Machine-learning estimates, not calculations

ML-r2SCAN+rVV10 run on Im-3m Na(100) on a P-3m1 La2O2S(01-11) substrate (remark: this method failed a lab check: work of separation) finished: work of separation per unit area = 0.38 J m⁻²
ML-r2SCAN+rVV10 run on P4/nmm ZrS(001) on a Pm-3m Cu3Au(100) substrate finished: work of separation per unit area = 1.64 J m⁻²
ML-r2SCAN+rVV10 run on Pnma GeS(100) on a P42/mnm SnO2(101) substrate finished: work of separation per unit area = 0.68 J m⁻²
ML-r2SCAN+rVV10 run on Fm-3m ThN(100) on a P-3m1 SrZn2As2(10-11) substrate (remark: this method failed a lab check: work of separation) finished: work of separation per unit area = 0.99 J m⁻²
ML-r2SCAN+rVV10 run on I4/mmm Pr2O2Te(101) on C2/m Y2Si2O7(110) finished: work of separation per unit area = 0.99 J m⁻²
ML-r2SCAN+rVV10 run on Pm-3m TmIn3(110) on a Pm-3m KZnF3(110) substrate (remark: this method failed a lab check: work of separation) finished: work of separation per unit area = 1.31 J m⁻²
ML-r2SCAN+rVV10 run on F-43m GaAs(100) on an I-42m Cu2CdSnS4(001) substrate finished: work of separation per unit area = 0.88 J m⁻²
ML-r2SCAN+rVV10 run on Fm-3m NiSi2(110) on an I4/mmm In(110) substrate finished: work of separation per unit area = 1.24 J m⁻²
ML-r2SCAN+rVV10 run on P-3m1 Nd2O2S(0001) on R-3m Ge4As2Te7(0001) finished: work of separation per unit area = 0.54 J m⁻²
ML-r2SCAN+rVV10 run on Im-3m W(110) on P63/mmc Lu(10-11) finished: work of separation per unit area = 4.02 J m⁻²
ML-r2SCAN+rVV10 run on Pm-3m YMg(100) on a P63/mmc WS2(0001) substrate (remark: this method failed a lab check: work of separation) finished: work of separation per unit area = 1.52 J m⁻²
ML-r2SCAN+rVV10 run on P63/mcm Zr5Si3(10-10) on P63/mmc Nb2AlC(0001) finished: work of separation per unit area = 4.65 J m⁻²